Machine-learning estimates, not calculations

1. cubic TaIr<sub>3</sub>(110)/orthorhombic CaSnO<sub>3</sub>(001) stack: surrogate r2SCAN+rVV10 (remark: this method failed a lab check: work of separation) work of separation 3.2 J/m²
2. rhombohedral KHoS<sub>2</sub>(10-14)/cubic CaSe(100) stack: surrogate r2SCAN+rVV10 work of separation 1.1 J/m²
3. P63/m Nb3Te4(10-10) on Fm-3m MnS(100): surrogate r2SCAN+rVV10 (remark: this method failed a lab check: work of separation) work of separation 1 J/m²
4. cubic Au(110)/orthorhombic Ru<sub>2</sub>Si(100) stack: surrogate r2SCAN+rVV10 work of separation 3.3 J/m²
5. hexagonal Zn(0001)/hexagonal Hf(10-11) stack: surrogate r2SCAN+rVV10 work of separation 2.9 J/m²
6. tetragonal V<sub>5</sub>Si<sub>3</sub>(110)/cubic PtSn<sub>2</sub>(110) stack: surrogate r2SCAN+rVV10 work of separation 2.7 J/m²
7. P42/mnm IrO2(100) on P63mc ZnS(10-10) [4H polytype]: surrogate r2SCAN+rVV10 (remark: this method failed a lab check: work of separation) work of separation 0.9 J/m²
8. hexagonal TaB<sub>2</sub>(10-11)/orthorhombic TiGe<sub>2</sub>(001) stack: surrogate r2SCAN+rVV10 work of separation 2.8 J/m²